At the ML-r²SCAN+rVV10 level, Y$_{4}$SnAs$_{2}$Se (Cmcm) shows a formation energy E$_{f}$ calculated with spin–orbit coupling (SOC) of -1.7 eV atom⁻¹.